Values estimated by a neural network.

Calculations on Rb$_{2}$Mn$_{2}$SiAg$_{2}$Sb$_{4}$ (space group P2$_{1}$) with ML-r2SCAN shifted to the HSE06 gap yield an onset of direct absorption at 1 per μm of 1.11 eV. Calculations on PdPt$_{3}$Ga$_{2}$ (space group Pmc2$_{1}$) with ML-DFT-r2SCAN yield a lowest plasmon of 19.3 eV. Calculations on In$_{5}$Fe$_{11}$B$_{6}$ (space group R3m) with ML-DFT-r2SCAN yield a spin polarisation of current of 52 %. With ML-r2SCAN + SOC, we obtain for TlAs$_{2}$NF$_{18}$ (space group Pnn2) a conduction spin splitting coefficient α of 0.0703 eV Å. With ML-DFT-r2SCAN, we obtain for Ni$_{3}$Se (space group I-4) an interband ε2 (3 eV) of 11.0. Calculations on Ni$_{3}$As$_{4}$P$_{4}$Au (space group R-3m) with ML-DFT-r2SCAN yield an elastic constant (C33) of 227 GPa. With ML-r2SCAN+rVV10, we obtain for C$_{12}$H$_{10}$N$_{2}$O$_{3}$ (space group P-1) a distance to the next valence band of 0.078 eV. With ML-DFT-r2SCAN, we obtain for LiVGa$_{4}$ (space group C2/c) a density of 5.90 g/cm³.